## YPO4 (yttrium phosphate) (P2/c), P-site S (S_P), in the growth that favours it most
ML-r²SCAN with HSE06 band edges results
remark: further charges may be stable
formation energy with Fermi level in mid gap: 1.6 eV

## Mg2ZnTe3 (Cc), Zn-site Cr (Cr_Zn), in the growth that favours it most
ML-r²SCAN+rVV10 with HSE06 band edges results
remark: further charges may be stable
formation energy with Fermi level in mid gap: 1.0 eV